None of the values below was calculated or measured; each is a machine-learned estimate of what the named method would yield. Some random noise has been added.

[surrogate r2SCAN] The interfacial segregation energy (energy at the preferred interface site, taking the semiconductor interior as zero) for a substitutional C atom where NbAu2 meets Si(111) (remark: an idealized interface) is about -0.33 eV.
Note on the nearest-neighbour pair of a single Al atom replacing Ce and interstitial Pd in fluorite CeO2 (remark: all defects neutral): pair binding energy with surrogate HSE06 is 3.64 eV.
Modelling Os(0001) bonded to B-type pentoxide-type Nb2O5(111) with an amount of Mn equivalent to 0.62 ML in between (remark: this method failed a lab check: a work of adhesion's change between two substrates) with surrogate r2SCAN+rVV10, one finds that the relaxed separation work (lower of the values for leaving the impurity on the film or on the substrate) is about 2.61 J/m2.
With exchange and correlation described by surrogate HSE06, the association energy (energy released on pairing, with all species neutral) for the nearest-neighbour configuration of one Pt atom in place of a host Ge atom and a single O interstitial in germanium is 0.5 eV.
With surrogate HSE06, the pairing energy (isolated neutral defects minus neutral pair, positive if bound) for N at an interstitial site with Br at a site normally held by O as its nearest neighbour in α-quartz SiO2 is 2.8 eV.
Using surrogate HSE06, we find that the defect binding energy (pair and separate parts all uncharged, positive means bound) for a substitutional Nb atom and La substituting for Ge side by side in germanium is 3.2 eV.
For a system consisting of the Te-on-Ge substitution and the Hf_i defect on neighbouring sites in Ge, the surrogate HSE06 pair binding energy (energy of the isolated neutral defects minus that of the neutral pair) is 0.9 eV.
